Machine-learning estimates, not calculations

At the estimated r2SCAN+rVV10 level, Sb(0001) on CaO(110) (rock salt structure) (remark: this method failed a lab check: a work of adhesion's change between two substrates) shows an ideal work of separation (W$_{sep}$) of 0.65 J m⁻².